Estimated by a model fitted to DFT

ML-predicted DFT-r2SCAN run on 3C-SiC, interstitial vanadium diffusion, q=+1 finished: migration barrier = 2.83 eV
ML-predicted DFT-HSE06 run on zinc-blende GaSb, interstitial Co (Co_i) diffusion, q=+3 finished: migration barrier = 0.79 eV
ML-DFT-r2SCAN run on NiSi2 (Fm-3m), Sn migration by the vacancy mechanism, fluorite-type, on Si's site, paired with a vacancy of Si finished: migration barrier = 1.83 eV
ML-estimated DFT-r2SCAN run on α-quartz SiO2, interstitial I (I_i) diffusion, q=-1 finished: migration barrier = 0.36 eV
ML-predicted DFT-r2SCAN run on zinc-blende CdTe, Va_Te-mediated F_Te diffusion, q=+1 finished: migration barrier = 1.64 eV
ML-estimated DFT-r2SCAN run on TaC (Fm-3m), Sn migration by the vacancy mechanism, rock-salt, on C's site, paired with a vacancy of C finished: migration barrier = 4.86 eV